Properties predicted by machine learning for real and hypothetical materials (not calculations):

[ML-r²SCAN+D3] glassy Ga–Ge–As (7 at.% Ga, 83 at.% Ge and 10 at.% As) (remark: a learned potential made the glass): formation energy = -0.2 eV/atom
[ML-r²SCAN] amorphous Si47Sc45Ta5Y3 oxide (remark: a learned potential made the glass): formation energy = -3.3 eV/atom
[ML-r²SCAN+D3] glassy Ge–Si–Te–Se (22 at.% Ge, 3 at.% Si, 67 at.% Te and 8 at.% Se) (remark: a learned potential made the glass): formation energy = 0.0 eV/atom
[ML-r²SCAN+D3] glassy Si–As–S (26 at.% Si, 10 at.% As and 64 at.% S) (remark: a learned potential made the glass): formation energy = -0.5 eV/atom